Machine-learning estimates, not calculations

Cmcm HfTe5(010) on Cmcm La3TaO7(110) by surrogate r2SCAN+rVV10 (remark: this method failed a lab check: work of separation) => work of separation 0.4 J/m²